monoclinic Ta2O5 (110) with a tetragonal Zr3Ge (110) overlayer by ML-r2SCAN+rVV10 with HSE06 band edges (remark: this method failed a lab check) => Schottky barrier height for electrons 0.4 eV
TaRh2Au [P4/mmm] by ML-DFT-r2SCAN => unscreened plasma frequency 2.5 eV
ZrFeRu2H [P4/mmm], Ru_i migration, path: the easiest by ML-r2SCAN on a learned potential's paths => diffusion barrier 0.7 eV
NbB2/SiGe (110) Schottky contact by ML-r2SCAN with HSE06 band edges (remark: this method failed a lab check) => Schottky barrier height for electrons 0.6 eV
Fm-3m SrTe(100) on P63mc CdBr2(0001) [4H polytype] by ML-r2SCAN+rVV10 (remark: this method failed a lab check) => work per unit area to separate the interface into two free surfaces 0.2 J m-2
1L α-In2Se3 (tetrahedral In down) on an Y (0001) electrode by ML-r2SCAN+rVV10 => work of adhesion W_adh for rigid separation 5.8 J m-2
CaSi2 on H-terminated diamond(001) by ML-r2SCAN with HSE06 band edges (remark: this method failed a lab check) => Schottky barrier height for electrons 3.8 eV
P63/mmc Sr(0001) on P63/mmc Mo2GaC(0001) by ML-r2SCAN+rVV10 (remark: this method failed a lab check) => work per unit area to separate the interface into two free surfaces 2.3 J m-2